ML-r2SCAN+rVV10 predicts that Mg2CuLiTe3 in #63 (at 300 K) has an isotopically pure lattice thermal conductivity of 1.56 W/(m K).
ML-r²SCAN gives Ta3Mg2Bi3O14 in #1 (at 300 K) an isotopically pure lattice thermal conductivity of 1.58 W/(m K).
ML-r²SCAN gives Mo2PaO8 in #8 (at 300 K) an isotopically pure lattice thermal conductivity of 1.89 W/(m K).
ML-r2SCAN+U gives MnCu2YSr2O7 in #46 (at 300 K) an isotopically pure lattice thermal conductivity of 2.87 W/(m K).
ML-r²SCAN gives BaO in #186 a mean lattice thermal conductivity with one isotope of each element at 300 K by the Boltzmann equation in r2SCAN of 9.6 W/(m K).
ML-r²SCAN predicts that Pt2GeO6 in #34 has a mean lattice thermal conductivity with one isotope of each element at 300 K by the Boltzmann equation in r2SCAN of 37 W/(m K).
ML-r2SCAN+D4 gives Cs2SnB9Te4Se3 in R-3m a mean lattice thermal conductivity with one isotope of each element at 300 K by the Boltzmann equation in r2SCAN of 1.03 W/(m K).
ML-r2SCAN+rVV10 gives Mg2Ge2Sb3P in #5 a mean lattice thermal conductivity with one isotope of each element at 300 K by the Boltzmann equation in r2SCAN of 8.1 W/(m K).